These notes report only estimates from a machine-learned model of what the named methods would give, not calculations or measurements. Some random noise has been added.

Estimated DFT-r2SCAN | a single Sb atom replacing Si at the amorphous Al₀.₆Ti₀.₄O₁.₇/silicon(001) interface (remark: an idealized interface; a learned potential made the glass) | energy of segregation (dopant at the optimal interface site minus dopant in the semiconductor) | about -0.2 eV
With exchange and correlation described by estimated DFT-HSE06, the binding energy of the complex (neutral pair from neutral constituents, isolated defects minus complex) for a pair made of a Bi substitutional on Si and a F interstitial in sinoite (Si2N2O) is 4.4 eV.
In the estimated DFT-HSE06 description of the complex formed by a Hf interstitial defect and a Cu atom occupying a Mg lattice site in MgO, the binding energy E_b (positive = bound) for neutral defects is 8.5 eV.
When the S interstitial at an interface site in the Pd₃Sn/SiGe(110) stack (remark: an idealized interface) is treated with estimated DFT-r2SCAN, the segregation energy (minimum dopant energy over interface sites minus its energy within the semiconductor) is -3.1 eV.
The estimated r2SCAN+rVV10 number for the separation energy per unit area (after relaxation, impurity kept on the side that minimizes the energy) of copper(111) on cuprous oxide (111) with 1.2e15 Ti atoms per square centimetre between them (remark: this method failed a lab check: a work of adhesion's change between two substrates) is 2.0 J/m².
If you need the binding energy (positive if they attract) (between neutral defects) for a Mg atom occupying a Ge lattice site paired with a Na atom occupying a Ge lattice site in zinc-blende Si$_{0.5}$Ge$_{0.5}$ (ordered alloy), estimated DFT-HSE06 gives about 1.2 eV.
The segregation energy per atom (most stable interface position minus a position inside the semiconductor) for YPb₂ on silicon(111) with an extra B atom between lattice sites at the interface (remark: an idealized interface), according to estimated DFT-r2SCAN, is -2.2 eV.
Property: E_b (neutral defects, isolated defects minus complex); system: a defect pair of Sc in an interstitial position and the Ge vacancy in zinc-blende SiGe (atomically ordered alloy); estimated DFT-HSE06 value: 2.3 eV.
For the relaxed work of separation (cost per unit area of detaching the film, with the impurity on the more favourable face) for the tin(100)/tungsten monoboride (110) interface with 13.4 atoms of Cl per square nanometre (remark: not checked against measurements), the estimated DFT-r2SCAN value is about 1.0 J/m².
If you need the complex binding energy (neutral defects, energy cost of separating the pair) for Se on Sb's site next to interstitial Ti in zinc-blende GaSb (F-43m), estimated DFT-HSE06 gives 0.03 eV.
What does estimated DFT-HSE06 give for the binding energy (positive if they attract) (between neutral defects) of the Al–Mn complex (Al(i)–Mn(i)) in Ge? 2.1 eV.
For the complex formed by Bi replacing Se and C replacing W (BiSe–CW) in 2H-tungsten diselenide, the E_b (isolated defects minus complex) for neutral pair from neutral constituents expected from estimated DFT-HSE06 is 0.97 eV.
With the estimated DFT-HSE06 functional, the E_bind for neutral pair from neutral constituents (positive = bound) for the P_Ca–Be_Ca center in fluorite calcium difluoride works out to about 1.2 eV.
